A fitted model's guesses (not first-principles results).

## Cs₄Zn₂PbGe (space group Amm2), at 300 kelvin
ML-DFT-r2SCAN results
isotopically pure lattice thermal conductivity: 0.40 W/(m K)

## U₂Rh₂C₃(001) (space group C2/m)
ML-DFT-r2SCAN results
work function: 3.84 eV

## tetragonal Bi₂O₂Te(103) grown on trigonal CaI₂(0001)
ML-r2SCAN+rVV10 results
remark: this method failed a lab check
work of separation: 0.23 J/m²

## Ag₃Al (space group R3)
ML-r2SCAN, quasi-harmonic to first order results
mean linear thermal expansion at 300 K by r2SCAN: 19.0 10⁻⁶/K

## Zr(0001)–ML HfSe₂ interface
ML-r2SCAN+rVV10 results
unrelaxed work of separation: 2.17 J/m²

## rhombohedral B₆As(101̄1)/cubic PrN(100) heterointerface
ML-r2SCAN+rVV10 with HSE06 band edges results
remark: 4f levels left out
valence offset (film less substrate): -1.48 eV

## RbTlCdBr₄ (space group P2₁/m)
ML-r2SCAN+rVV10 results
mean electron effective mass: 0.76 electron masses

## MnIn₆As₂Se₅O₂ (space group C2)
ML-r2SCAN+rVV10 results
estimated band gap: 0.52 eV

## InTiO₃ (space group P3̄)
ML-r2SCAN+U results
estimated band gap: 2.19 eV

## Ba₃VSe₅ (space group I4/mcm)
ML-r2SCAN+D4 results
shear modulus: 20.3 GPa

## GaAs0.0625Sb0.9375/In0.1875Ga0.8125Sb on Ge(110)
ML-HSE06+SOC results
remark: this method failed a lab check
hole barrier from the first layer into the second: -0.12 eV

## LaGe₂ (space group R3̄m)
ML-DFT-r2SCAN results
resistivity at 300 K: 48 μΩ cm

## BaGa₂O₂ (space group I4₁/amd)
ML-DFT-r2SCAN results
mean linear thermal expansion at 300 K: 12.5 ppm/K

## CaCeHfPN₅ (space group Fmmm)
ML-DFT-r2SCAN results
electronic permittivity: 9.3

## Mg₀.₉Ta₀.₁O₀.₇N₀.₃ on top of GaN
ML-r2SCAN with hybrid band edges results
remark: a learned potential made the glass; this method failed a lab check
electron barrier: 0.45 eV

## Ba3GdSn12B2NO18 (space group P21/c)
ML-DFT-r2SCAN results
estimated band gap: 1.76 eV

## amorphous Na₂O/BaO-doped SiO₂ (7 mol% Na₂O and 3.2 mol% BaO)
ML-r2SCAN+rVV10 results
remark: a learned potential made the glass
density: 2.39 g/cm³

## Pd(111) deposited on TiO2-terminated SrTiO₃(001)
ML-r2SCAN+rVV10 results
remark: this method failed a lab check
work of separation: 1.38 J/m²

## V6NiPt (space group Pm-3)
ML-DFT-r2SCAN results
shear modulus: 109 GPa

## MgHg₂S₃ (space group Imm2), interstitial hydrogen atom (Hᵢ)
ML-DD-RSH-CAM results
remark: further charges may be stable
transition level above valence band (+1/0): 1.97 eV

## LiZrPdAl (space group F4̄3m)
ML-r2SCAN and r2SCAN+rVV10 results
electronic permittivity: 20.5

## amorphous Si₀.₈₄La₀.₁₆OxNy (N/(N+O) = 0.22)
ML-DFT-HSE06 results
remark: a learned potential made the glass
estimated gap with tail states: 4.65 eV

## tetragonal CsAgO(110)/rhombohedral Sb₂Te₃(0001) heterointerface
ML-r2SCAN+rVV10 with HSE06 band edges results
valence offset (film less substrate): -0.26 eV

## Ba₃HfO (space group R3)
ML-DFT-r2SCAN results
resistivity at 300 K: 130 μΩ cm

## Zn₂GaSb₂Ru₅ (space group P4/mmm)
ML-DFT-r2SCAN results
estimated band gap: 0.00 eV

## Ti2Fe4GaAs (space group P4/mmm), Ti on As's site
ML-r2SCAN with HSE06 band edges results
remark: further charges may be stable
transition level above valence band (+1/0): 0.32 eV

## TaEuO₄(100) (space group I4₁/a)
ML-DFT-r2SCAN results
surface energy: 0.98 J/m²

## InLa7Te12 (space group C2/m), Te vacancy, in the growth that favours it most
ML-r2SCAN+rVV10 with HSE06 band edges results
remark: further charges may be stable
formation energy with Fermi level in mid gap: 1.58 eV

## CaCdCl₄(001) (space group P2/m)
ML-r2SCAN+rVV10 results
ionization potential: 8.30 eV

## InGeON (space group P4/mmm)
ML-DFT-r2SCAN results
plasma frequency: 4.62 eV

## Ca₂Mo₃O₈ (space group P1̄)
ML-r2SCAN+U results
formation energy: -2.48 eV per atom

## LiSc₂Mg₈ (space group C2/m)
ML-DFT-r2SCAN results
formation energy: -0.01 eV per atom